Estimates, from a fitted model

ML-estimated heat of formation [eV/atom]
RhS | -0.47
Y10Ir2.88Cd1.12 (P63/mmc, No. 194) | -0.54
Zr2C | -0.82
K3FePdF8 | -2.61
ScZr2 | -0.09
ZrSb | -0.90
Cd2Co | 0.09
Mn3Te5Si | -0.43
Li8GeMo2S10 | -1.17
K3AlN2 | -0.50
Pr2Ge2O7 (P-1, No. 2) | -2.88
NaP9H2N16 | -0.50
TiRh2 | -0.62
LiGaH4 | -0.14
MgMo | 0.15
Tl3SbSe3 (Pnma, No. 62) | -0.35